Estimates, from a fitted model

Columns: ML-estimated c-axis length [Å]; ML-estimated Debye temperature [K]; ML-estimated thermal conductivity [W m⁻¹ K⁻¹]
V1.1Nb0.9SC (P6_3/mmc, no. 194) = 12.0 520 19.6
Co0.25Sn0.15Ti0.85S2 (P-3m1, no. 164) = 10.4 360 1.04
Ba3TlS4Cl (I4/mcm, no. 140) = 13.3 190 0.72
Zn2Er2SiO7 (P-421m) = 5.5 450 2.60
Ce3Cu7Sn3 (P6_3/m, no. 176) = 6.8 250 4.96
H8NBr5 (I4_1/a, no. 88) = 7.3 170 0.77
CrAg3BrO4 (P4/nmm, no. 129) = 6.8 190 0.89
CaTa2Cu3O9 (P-3m1) = 10.2 410 2.18